1. a-Ge0.17As0.16Se0.52S0.15: ML-r2SCAN+D3 (remark: a learned potential made the glass) formation energy -0.1 eV/atom
2. amorphous Sb16As8S60Se16: ML-r2SCAN+D3 (remark: a learned potential made the glass) formation energy 0.0 eV/atom
3. a-Si0.61La0.39O1.8: ML-DFT (r2SCAN) (remark: a learned potential made the glass) formation energy -3.3 eV/atom
4. a-Al0.44Ta0.21Si0.2Y0.15O1.81: ML-DFT (r2SCAN) (remark: a learned potential made the glass) formation energy -3.1 eV/atom